Estimated by a model fitted to DFT

| crystal | space group | case | method | remark | result |
|---|---|---|---|---|---|
| diamond cubic elemental silicon | - | Ag-C pair (Ag_Si–Cᵢ) | ML-predicted HSE06 | - | complex binding energy (isolated defects minus complex) for p-type limit, EF = Ev 1.21 eV |
| zirconium(IV) silicate (ZrSiO₄) | I4₁/amd | As-Y pair (As_O–Y_Zr) | estimated HSE06 | - | complex binding energy (isolated defects minus complex) for neutral defects 2.84 eV |
| InGaZnO4 | P2/m | As on In's site next to Sc on In's site, an ordered alloy | ML-predicted HSE06 | - | complex binding energy (isolated defects minus complex) for As_In⁰ + Sc_In⁰ → (As_In–Sc_In)⁰ 0.13 eV |
| zinc-blende GaAs | F-43m | Cu on Ga's site next to interstitial K | estimated HSE06 | shallow levels aren't counted | ε(-/0) − Ev 0.18 eV |
| wurtzite gallium mononitride | P6₃mc | Ba-C pair (Ba_Ga–C_Ga) | surrogate HSE06 | - | complex binding energy (isolated defects minus complex) for Ba_Ga⁰ + C_Ga⁺ → (Ba_Ga–C_Ga)⁺ 1.6 eV |
| baddeleyite-type hafnium(IV) oxide | - | Y-K pair (Y_Hf–Kᵢ) | surrogate HSE06 | shallow levels aren't counted | ε(2-/0) − Ev 5.68 eV |
| wurtzite aluminium nitride | P6₃mc | Mn-N pair (Mn_Al–Nᵢ) | ML-HSE06 | shallow levels aren't counted | ε(4-/2-) − Ev 5.47 eV |
| 4H-SiC | P63mc | Ge on Si's site next to In on C's site | surrogate HSE06 | shallow levels aren't counted | ε(0/+) − Ev 1 eV |
| rutile tin(IV) oxide | - | interstitial Pd (Pdᵢ) diffusion, net charge 0 | estimated r2SCAN | - | migration barrier 0.33 eV |
| wurtzite zinc monoxide | - | interstitial P (Pᵢ) diffusion, singly positive | estimated r2SCAN | - | migration barrier 0.99 eV |
| C | Fd-3m | Ga on C's site next to Ge on C's site | ML-estimated HSE06 | shallow levels aren't counted | ε(-/0) − Ev 2.81 eV |
| α-Al2O3 | R-3c | Se on O's site next to Ti on Al's site | ML-estimated HSE06 | - | complex binding energy (isolated defects minus complex) for Se_O⁺ + Ti_Al⁺ → (Se_O–Ti_Al)²⁺ -0.2 eV |
| zinc-blende ZnSe | F-43m | C on Se's site next to In on Zn's site | ML-predicted HSE06 | - | complex binding energy (isolated defects minus complex) for neutral defects 2.63 eV |
| bixbyite diindium trioxide | Ia3̄ | Cu-H pair (Cuᵢ–Hᵢ) | ML-predicted HSE06 | shallow levels aren't counted | ε(2+/3+) − Ev 1.03 eV |
| zinc-blende SiGe | F4̄3m | B-La pair (B_Ge–La_Si), chemically ordered alloy | ML-estimated HSE06 | - | complex binding energy (isolated defects minus complex) for EF = Ev + Eg/2 0.52 eV |
| alpha-quartz silicon(IV) oxide | - | N-Zn pair (N_O–Zn_Si) | surrogate HSE06 | - | complex binding energy (isolated defects minus complex) for neutral defects 2.73 eV |
| zircon-type hafnium(IV) silicate | - | Ba-Fe pair (Ba_Hf–Fe_Hf) | ML-HSE06 | shallow levels aren't counted | ε(2-/-) − Ev 1.84 eV |
| GaP | F-43m | S migration by the interstitial mechanism, zinc-blende, charge -2 | ML-predicted HSE06 | - | migration barrier 1.12 eV |
| alpha-quartz germanium(IV) oxide | - | Cl-Li pair (Cl_O–Liᵢ) | estimated HSE06 | - | complex binding energy (isolated defects minus complex) for neutral defects 2.16 eV |
| hafnium zirconate (HfZrO₄) | Pc | As-P pair (As_Zr–P_Hf), chemically ordered alloy | ML-predicted HSE06 | - | complex binding energy (isolated defects minus complex) for As_Zr⁻ + P_Hf⁻ → (As_Zr–P_Hf)²⁻ 0.63 eV |
| anatase titanium(IV) oxide | - | Sc-H pair (Sc_Ti–Hᵢ) | surrogate HSE06 | - | complex binding energy (isolated defects minus complex) for Sc_Ti⁻ + Hᵢ⁺ → (Sc_Ti–Hᵢ)⁰ 0.1 eV |
| cubic yttrium sesquioxide | Ia3̄ | Fe-Se pair (Fe_Y–Se_O) | ML-HSE06 | shallow levels aren't counted | ε(3+/4+) − Ev 0.22 eV |
| 2H-tungsten(IV) selenide | P6₃/mmc | B-Na pair (B_W–Naᵢ) | ML-estimated HSE06 | - | complex binding energy (isolated defects minus complex) for neutral defects 1.92 eV |
| monoclinic zirconium(IV) oxide | - | C-Lu pair (C_O–Lu_Zr) | ML-HSE06 | - | complex binding energy (isolated defects minus complex) for C_O²⁻ + Lu_Zr⁻ → (C_O–Lu_Zr)³⁻ -0.77 eV |